Surrogate-model predictions for materials that may not exist (not simulated directly)

* AlTaO<sub>4</sub> gate dielectric on InGaAs<sub>2</sub>: ML-r2SCAN with hybrid band edges (remark: a learned potential made the glass; this method failed a lab check) conduction band discontinuity (AlTaO<sub>4</sub> relative to InGaAs<sub>2</sub>) 2.54 eV
* Ge<sub>0.7</sub>Si<sub>0.3</sub>O<sub>2</sub> gate dielectric on Ge<sub>7</sub>Sn: ML-r2SCAN with hybrid band edges (remark: a learned potential made the glass; this method failed a lab check) conduction band discontinuity (Ge<sub>0.7</sub>Si<sub>0.3</sub>O<sub>2</sub> relative to Ge<sub>7</sub>Sn) 2.47 eV
* amorphous Hf2Tm2O7 on SiGe: ML-r2SCAN with hybrid band edges (remark: a learned potential made the glass; this method failed a lab check; 4f levels left out) conduction band discontinuity (Hf<sub>2</sub>Tm<sub>2</sub>O<sub>7</sub> relative to SiGe) 2.20 eV
* amorphous Y0.8Sr0.2O1.2N0.13 on InGaAs2: ML-r2SCAN with hybrid band edges (remark: a learned potential made the glass; this method failed a lab check) conduction band discontinuity (Y<sub>0.8</sub>Sr<sub>0.2</sub>O<sub>1.2</sub>N<sub>0.13</sub> relative to InGaAs<sub>2</sub>) 2.22 eV
* amorphous Ga2Hf2O7 on monolayer WS2: ML-r2SCAN with hybrid band edges (remark: a learned potential made the glass; this method failed a lab check) conduction band discontinuity (Ga<sub>2</sub>Hf<sub>2</sub>O<sub>7</sub> relative to WS<sub>2</sub>) 1.03 eV
* SnTiO<sub>4</sub> gate dielectric on InGaAs<sub>2</sub>: ML-r2SCAN with hybrid band edges (remark: a learned potential made the glass; this method failed a lab check) conduction band discontinuity (SnTiO<sub>4</sub> relative to InGaAs<sub>2</sub>) 1.06 eV
* Sc<sub>0.7</sub>B<sub>0.3</sub>O<sub>0.91</sub>N<sub>0.39</sub> gate dielectric on Ge: ML-r2SCAN with hybrid band edges (remark: a learned potential made the glass; this method failed a lab check) conduction band discontinuity (Sc<sub>0.7</sub>B<sub>0.3</sub>O<sub>0.91</sub>N<sub>0.39</sub> relative to Ge) 2.49 eV
* AlO<sub>1.29</sub>N<sub>0.14</sub> gate dielectric on GaAs: ML-r2SCAN with hybrid band edges (remark: a learned potential made the glass; this method failed a lab check) conduction band discontinuity (Al<sub>1</sub>O<sub>1.29</sub>N<sub>0.14</sub> relative to GaAs) 2.04 eV
* Nd<sub>0.6</sub>La<sub>0.4</sub>O<sub>1.5</sub> gate dielectric on 4H-SiC: ML-r2SCAN with hybrid band edges (remark: a learned potential made the glass; this method failed a lab check; 4f levels left out) conduction band discontinuity (Nd<sub>0.6</sub>La<sub>0.4</sub>O<sub>1.5</sub> relative to 4H-SiC) -0.13 eV
* Y<sub>0.9</sub>La<sub>0.1</sub>O<sub>1.5</sub> gate dielectric on monolayer WSe<sub>2</sub>: ML-r2SCAN with hybrid band edges (remark: a learned potential made the glass; this method failed a lab check) conduction band discontinuity (Y<sub>0.9</sub>La<sub>0.1</sub>O<sub>1.5</sub> relative to WSe<sub>2</sub>) 2.75 eV
* Ca<sub>0.7</sub>Ga<sub>0.3</sub>O<sub>0.99</sub>N<sub>0.11</sub> gate dielectric on Si: ML-r2SCAN with hybrid band edges (remark: a learned potential made the glass; this method failed a lab check) conduction band discontinuity (Ca<sub>0.7</sub>Ga<sub>0.3</sub>O<sub>0.99</sub>N<sub>0.11</sub> relative to Si) 0.75 eV
* amorphous Ti0.8Si0.2O2 on GaN: ML-r2SCAN with hybrid band edges (remark: a learned potential made the glass; this method failed a lab check) conduction band discontinuity (Ti<sub>0.8</sub>Si<sub>0.2</sub>O<sub>2</sub> relative to GaN) 1.00 eV
* Ge<sub>0.7</sub>Hf<sub>0.3</sub>O<sub>1.71</sub>N<sub>0.19</sub> gate dielectric on GaN: ML-r2SCAN with hybrid band edges (remark: a learned potential made the glass; this method failed a lab check) conduction band discontinuity (Ge<sub>0.7</sub>Hf<sub>0.3</sub>O<sub>1.71</sub>N<sub>0.19</sub> relative to GaN) 1.24 eV
* Ca<sub>0.7</sub>La<sub>0.3</sub>Si<sub>2.2</sub> gate dielectric on monolayer WSe<sub>2</sub>: ML-r2SCAN with hybrid band edges (remark: a learned potential made the glass; this method failed a lab check) conduction band discontinuity (Ca<sub>0.7</sub>La<sub>0.3</sub>Si<sub>2.2</sub> relative to WSe<sub>2</sub>) 1.33 eV
* amorphous Lu0.7La0.3O1.5 on 4H-SiC: ML-r2SCAN with hybrid band edges (remark: a learned potential made the glass; this method failed a lab check) conduction band discontinuity (Lu<sub>0.7</sub>La<sub>0.3</sub>O<sub>1.5</sub> relative to 4H-SiC) 0.05 eV
* B<sub>0.6</sub>Nb<sub>0.4</sub>O<sub>1.9</sub> gate dielectric on monolayer WSe<sub>2</sub>: ML-r2SCAN with hybrid band edges (remark: a learned potential made the glass; this method failed a lab check) conduction band discontinuity (B<sub>0.6</sub>Nb<sub>0.4</sub>O<sub>1.9</sub> relative to WSe<sub>2</sub>) 0.02 eV